{"compound": "monoclinic C₆H₆ClNO₂S", "space_group": "Cc", "method": "ML-r2SCAN", "mh [m_0]": 10.4}
{"compound": "trigonal Ge₂Te₃", "space_group": "P3̄", "method": "ML-r2SCAN", "lattice contribution to the thermal conductivity at 300 K (directional average, single isotope per element, r2SCAN + BTE) [W/(m·K)]": 0.62}